A fitted model's guesses for real and hypothetical materials:

ML-r²SCAN+rVV10 predicts that C17H14Br6S [P-3] has an energy separation to the next conduction band of 0.1 eV.
ML-r²SCAN+rVV10 gives C5H3CuIN3S [P21/c] an energy separation to the next conduction band of 0.0 eV.